ML estimates for possibly hypothetical materials.

Task: estimate the ML-r2SCAN+rVV10 result for amorphous B59Mg23Al12Si6 oxide (remark: a learned potential made the glass).
Answer: modulus of elasticity 63 GPa